Approximate values: calculated results with some random noise added.

Going by approximate hybrid DFT (HSE06), the migration energy along [0 0 1] for Li migration by the interstitial mechanism in Si3N4 (P63/m, β-phase, charge +1) should be about 0.16 eV.
At the approximate hybrid DFT (HSE06) level, the (4−/5−) CTL above the VBM for the W_{Hf}–Y_{Hf} complex in ordered Hf0.5Zr0.5O2 (No. 7, ordered alloy) (remark: some electrons of W_Hf–Y_Hf(-4) may be the host's own; some electrons of W_Hf–Y_Hf(-5) may be the host's own; W_Hf–Y_Hf(-5) may not be converged) is 5.23 eV.
The short answer is that the approximate r2SCAN+rVV10 with HSE06 band edges Schottky barrier Φ_p for monolayer MoTe2 on Pb(110) (remark: this method failed a lab check: a barrier's change between two contacts, against spectra) is about 1.0 eV.
Our approximate hybrid DFT (HSE06) estimate of the metastable (−/2−) CTL below the CBM for the F_{O}–In_{Hf} complex in monoclinic HfO2 is 1.3 eV.
Approximate hybrid DFT (HSE06) predicts the migration barrier in the (0 0 1) plane for N interstitial migration in bulk 2H-WSe2 (q = 0, unpaired electrons: 1) to be about 2.29 eV.
Approximate PBE0 predicts the association energy (positive means attraction) for Zr_{Sc}^• + V_{Sc}′′′ ⇌ (Zr_{Sc}–V_{Sc})′′ for the Zr_{Sc}–V_{Sc} complex in cubic Sc2O3 (No. 206) to be about 0.81 eV.
According to approximate r2SCAN+rVV10 with HSE06 band edges, the conduction band offset E_c(SnS) − E_c(ZrNI) for a SnS/ZrNI heterobilayer equals about 1.39 eV.
For the Ti–vacancy pair moving on the Ge sublattice in rutile GeO2 (q = -4), we find the approximate DFT (r2SCAN) highest transition state energy for dopant hopping to be about 3.5 eV.
Q: What is the approximate DFT (r2SCAN) E_seg (relative to bulk GaAs) for Ge in place of Al or Ga at the interface of AlAs on GaAs(001) (1.56×10¹⁴ per cm²)? A: about -0.01 eV.
Method: approximate hybrid DFT (HSE06); property: association energy (positive means attraction) for p-type limit, E_F = E_v; structure: the P_{N}–H_{i} complex in wurtzite GaN; value: -0.38 eV.
